Properties predicted by machine learning for known or invented materials:

Compound & Theory & Remark & Schottky barrier height for electrons [eV] \\
\hline
TiCu2Al on GaN(10-10) & ML-r²SCAN with HSE06 band edges & this method failed a lab check & 0.66 \\
AlGaN$_{2}$ (000$\bar{1}$)–ZrCr$_{2}$ interface & ML-r²SCAN with HSE06 band edges & this method failed a lab check & 1.55 \\
Si (001)–NbO interface & ML-r²SCAN with HSE06 band edges & this method failed a lab check & 0.44 \\
GaN (000$\bar{1}$)–LaSe interface & ML-r²SCAN with HSE06 band edges & this method failed a lab check & 1.50 \\
AlSb (001)–Sc$_{3}$CoC$_{4}$ interface & ML-r²SCAN with HSE06 band edges & this method failed a lab check & 0.75 \\
Ti3Ir on Ge(111) & ML-r²SCAN with HSE06 band edges & this method failed a lab check & 0.43 \\
ZnS (110)–MgCu$_{2}$ interface & ML-r²SCAN with HSE06 band edges & this method failed a lab check & 1.29 \\
ZnO (10$\bar{1}$0)–YCu$_{5}$ interface & ML-r²SCAN with HSE06 band edges & this method failed a lab check & -0.25 \\
GaP (001)–Ta$_{3}$B$_{4}$ interface & ML-r²SCAN with HSE06 band edges & this method failed a lab check & 1.15 \\
GaP (001)–Nb$_{5}$Si$_{3}$ interface & ML-r²SCAN with HSE06 band edges & this method failed a lab check & 1.11 \\
HfH2 on InAlP2(001) & ML-r²SCAN with HSE06 band edges & this method failed a lab check & 0.92 \\
6H-SiC (0001)–YAu interface & ML-r²SCAN with HSE06 band edges & this method failed a lab check & 1.15 \\
Si (001)–TiOs interface & ML-r²SCAN with HSE06 band edges & this method failed a lab check & 0.33 \\
β-Ga$_{2}$O$_{3}$ ($\bar{2}$01)–VZn$_{3}$ interface & ML-r²SCAN with HSE06 band edges & this method failed a lab check & 0.33 \\
AlGaN$_{2}$ (10$\bar{1}$0)–ScCu$_{2}$Ga interface & ML-r²SCAN with HSE06 band edges & this method failed a lab check & 1.68 \\
β-Ga$_{2}$O$_{3}$ ($\bar{2}$01)–HfSi interface & ML-r²SCAN with HSE06 band edges & this method failed a lab check & -0.23 \\
Si (111)–Sc$_{5}$Si$_{3}$ interface, with segregated Sc & ML-r²SCAN with HSE06 band edges & this method failed a lab check & 0.18 \\
LaRh2 on ZnSe(001) & ML-r²SCAN with HSE06 band edges & this method failed a lab check & 0.53 \\
Ti2N on Si(110) & ML-r²SCAN with HSE06 band edges & this method failed a lab check & 0.42 \\
InP (001)–VNi$_{3}$ interface & ML-r²SCAN with HSE06 band edges & this method failed a lab check & 0.39 \\
Hf2Si on AlN(000-1) & ML-r²SCAN with HSE06 band edges & this method failed a lab check & 1.97 \\
6H-SiC (000$\bar{1}$)–Be$_{4}$B interface & ML-r²SCAN with HSE06 band edges & this method failed a lab check & 1.68 \\
ZrRu2 on Cd2SeTe(001) & ML-r²SCAN with HSE06 band edges & this method failed a lab check & 0.03 \\
ZnO (0001)–Zr$_{3}$In interface & ML-r²SCAN with HSE06 band edges & this method failed a lab check & -0.35 \\